Tm2NiAu3Ga4 in P-4m2 | ML-r2SCAN | mean interband ε″ (800–2500 nm): 31